Surrogate-model predictions

{"compound": "zinc-blende GaSb", "system": "one Fe atom in place of a host Ga atom paired with Y on the Ga sublattice at nearest-neighbour distance", "method": "estimated HSE06", "remark": "shallow levels aren't counted", "ε(0/-1) − E_V [eV]": 0.04}
{"compound": "monoclinic HfO2", "system": "nearest-neighbour configuration of the La_Hf substitutional defect and the Ba_Hf substitutional defect", "method": "ML-predicted HSE06", "remark": "shallow levels aren't counted", "transition level above valence band (0/-1) [eV]": 0.93}
{"compound": "hexagonal GaN", "system": "complex of one Zn atom in place of a host Ga atom and Sb occupying one Ga site at nearest-neighbour separation", "method": "surrogate HSE06", "fixed-charge binding energy (q = +1) [eV]": 0.94}
{"compound": "GeO2", "system": "interstitial Co carrying total charge +3, α-quartz", "method": "estimated r2SCAN", "migration barrier [eV]": 0.47}
{"compound": "diamond cubic Si", "space_group": "Fd-3m", "system": "nearest-neighbor pair of an extra, interstitial Cr atom and P on the Si site", "method": "ML-estimated HSE06", "remark": "shallow levels aren't counted", "transition level above valence band (+1/0) [eV]": 1.11}
{"compound": "zinc-blende GaAs", "space_group": "F-43m", "system": "copper replacing a gallium atom next to a Mn_i interstitial", "method": "surrogate HSE06", "charge-neutral pair binding energy [eV]": 2.12}
{"compound": "zinc-blende ZnS", "space_group": "F-43m", "system": "nearest-neighbor pair of antimony substituting for zinc and calcium at a zinc site", "method": "ML-HSE06", "energy released by the reaction Ca_Zn(0) + Sb_Zn(0) → Ca_Zn–Sb_Zn(0) [eV]": 0.14}
{"compound": "hexagonal La2O3", "system": "Al_La-Ta_La pair", "method": "ML-HSE06", "remark": "shallow levels aren't counted", "energy of the -1/-2 transition above the valence band top [eV]": 5.05}
{"compound": "β-Ga2O3", "system": "substitutional Mn on the Ga sublattice beside a Fe atom occupying a Ga site", "method": "estimated HSE06", "binding energy (positive if they attract) (between neutral defects) [eV]": 0.09}
{"compound": "3C-SiC", "system": "Ni_C-P_C complex", "method": "surrogate HSE06", "remark": "shallow levels aren't counted", "distance of the +3/+2 level below the conduction band [eV]": 2.04}
{"compound": "monoclinic ZrO2", "system": "Ag on Zr's site next to interstitial O", "method": "surrogate HSE06", "complex binding energy, Ag_Zr(-1) + O_i(0) → Ag_Zr–O_i(-1) [eV]": 1.01}
{"compound": "GaP", "space_group": "F-43m", "system": "Re(i) in charge state 0, zinc-blende", "method": "ML-r2SCAN", "migration enthalpy [eV]": 1.06}
{"compound": "wurtzite ZnO", "system": "complex of the Hf_Zn substitutional defect and a single N interstitial at nearest-neighbour separation", "method": "ML-HSE06", "complex binding energy for total charge +1 [eV]": 1.76}
{"compound": "Ti", "space_group": "P63/mmc", "system": "Bi_Ti–V_Ti pair, hcp", "method": "surrogate r2SCAN", "migration enthalpy [eV]": 0.75}
{"compound": "Sc2O3", "space_group": "Ia-3", "system": "Co migration by the interstitial mechanism, bixbyite, charge 0", "method": "ML-predicted r2SCAN", "hopping barrier for long-range diffusion [eV]": 0.84}
{"compound": "AlN", "space_group": "P63mc", "system": "Si(i) in the +2 charge state, wurtzite", "method": "ML-r2SCAN", "migration barrier [eV]": 1.36}
{"compound": "fluorite CaF2", "system": "interstitial Li atom and a single Te atom replacing F on neighbouring sites", "method": "ML-predicted HSE06", "binding energy for Te_F(+1) + Li_i(+1) → Te_F–Li_i(+2) [eV]": 0.03}
{"compound": "alpha-SnO", "system": "Ga at a site normally held by Sn as a nearest neighbour of substitutional Zr on the Sn site", "method": "estimated HSE06", "stabilization energy of the pair in Ga_Sn(0) + Zr_Sn(0) → Ga_Sn–Zr_Sn(0) [eV]": 0.04}
{"compound": "rock-salt MgO", "system": "first-neighbour pair formed by the C-on-Mg substitution and a vacancy on the O sublattice", "method": "surrogate HSE06", "binding energy (positive if they attract) (C_Mg(0) + v_O(0) → C_Mg–v_O(0)) [eV]": 1.33}
{"compound": "α-quartz SiO2", "space_group": "P3221", "system": "Hf_Si-Cr_i pair", "method": "ML-estimated HSE06", "stabilization energy of the pair in Hf_Si(0) + Cr_i(-1) → Hf_Si–Cr_i(-1) [eV]": 0.97}
{"compound": "zinc-blende InP", "system": "Cd_In substitutional defect as a nearest neighbour of Ga on the P sublattice", "method": "estimated HSE06", "binding energy of the pair in charge state -1 [eV]": 0.3}
{"compound": "zinc-blende AlAs", "system": "As vacancy directly beside a single K interstitial", "method": "estimated HSE06", "equilibrium binding energy at mid-gap [eV]": 0.6}
{"compound": "bixbyite In2O3", "system": "Ga_In-Se_O complex", "method": "ML-HSE06", "charge-conserving binding energy for Ga_In(0) + Se_O(+4) → Ga_In–Se_O(+4) [eV]": 1.07}
{"compound": "cubic Y2O3", "space_group": "Ia-3", "system": "Ba on Y's site next to Ga on Y's site", "method": "estimated HSE06", "remark": "shallow levels aren't counted", "ε(+1/0) measured down from the conduction band edge [eV]": 4.95}
{"compound": "Hf0.5Zr0.5O2 in hafnia's polar orthorhombic form, with Hf and Zr in alternate (001) planes", "system": "single Sr atom replacing Hf and a vacancy left by a missing Hf atom side by side", "method": "surrogate HSE06", "binding energy with the Fermi level at mid-gap [eV]": -0.71}
{"compound": "α-Al2O3", "system": "first-neighbour pair formed by substitutional Ge on the Al site and Ta at a site normally held by Al", "method": "ML-estimated HSE06", "fixed-charge binding energy (q = +2) [eV]": -0.3}
{"compound": "HfSiO4", "space_group": "I41/amd", "system": "interstitially diffusing W in charge state 0, zircon-type", "method": "ML-predicted HSE06", "hopping barrier for long-range diffusion [eV]": 1.12}
{"compound": "beta-Si3N4", "system": "nearest-neighbour pair of substitutional Mg on the Si site and the C_N substitutional defect", "method": "ML-HSE06", "binding energy (positive if they attract) (C_N(+1) + Mg_Si(0) → C_N–Mg_Si(+1)) [eV]": 1.97}
{"compound": "SiGe", "space_group": "F-43m", "system": "interstitial yttrium diffusion, ordered zinc-blende, charge +1", "method": "estimated HSE06", "migration barrier [eV]": 1.72}
{"compound": "CuAu-I ordered InGaAs2", "space_group": "P-4m2", "system": "Re_Ga-Zn_In complex, an ordered alloy", "method": "estimated HSE06", "binding energy (positive if they attract) (between neutral defects) [eV]": 0.73}
{"compound": "zircon (ZrSiO4)", "system": "one In atom in place of a host Zr atom immediately neighbouring Ta at a site normally held by Zr", "method": "estimated HSE06", "binding energy at E_F = mid-gap [eV]": 0.31}
{"compound": "h-BN", "system": "In on the B sublattice and a single Y atom replacing B on neighbouring sites", "method": "ML-predicted HSE06", "binding energy (positive if they attract) (In_B(0) + Y_B(+1) → In_B–Y_B(+1)) [eV]": 0.83}